Estimates, from a fitted model

Columns: ML-estimated formation enthalpy [eV/atom]; ML-estimated highest phonon frequency [THz]; ML-estimated volume per atom [Å³]
Ce1 In6 V6 = -0.16, 8.72, 18.86
CsCu2Te2 = -0.53, 5.45, 28.2
Cl1 Dy3 O4 (Cmcm) = -3.72, 18.5, 16.47
As2 K1 = -0.41, 8.68, 30.8
Fe2O7Ti2 = -2.57, 22.4, 10.65
Si2As2O = -0.84, 24.1, 20.2
Sb1 Se2 = -0.21, 7.62, 26.8
Br4 Pb1 = -0.56, 6.75, 36.1
GdMg0.05Co0.95O2.968 = -2.62, 19.9, 10.58